Task: estimate the ML-DD-r2SCANH with spin-orbit coupling result for Ca<sub>2</sub>TiAg<sub>2</sub>Te<sub>2</sub>F<sub>6</sub> (Pbam, orthorhombic).
Answer: estimated E<sub>g</sub> 2.15 eV

Task: estimate the ML-r2SCAN+U and HSE06 result for Ac6Np2Be3Ge3O23 (P21/c).
Answer: ε(0) 17.2

Q: What does ML-r2SCAN meta-GGA give for Sr<sub>2</sub>InPdSb<sub>4</sub> (strontium indium palladium antimonide) (Amm2, orthorhombic)?
A: The G-modulus is 18.1 GPa.

Task: estimate the ML-r2SCAN+rVV10 result for Rb3Li2Pd5Cl30 (C2/m).
Answer: formation energy -1.00 eV per atom

Task: estimate the ML-r2SCAN meta-GGA result for Ca3BeAl8O16 (P63mc).
Answer: ε<sub>elec</sub> from r2SCAN 3.04

Task: estimate the ML-r2SCAN meta-GGA result for Ac2CdSnN4 (P21/m).
Answer: formation energy -0.63 eV per atom

Q: What does ML-r2SCAN meta-GGA give for a neutral missing strontium atom in Sr<sub>2</sub>AuO<sub>3</sub> (strontium gold oxide) (Cmcm, orthorhombic) (strontium chemical potential at its upper limit)?
A: The defect formation enthalpy ΔH<sub>f</sub> is 7.23 eV.

Q: What does ML-r2SCAN+rVV10 give for melt-quenched amorphous SiTiAlO<sub>x</sub> (Si:Ti:Al = 46:35:19) (remark: a learned potential made the glass)?
A: The E is 79 GPa.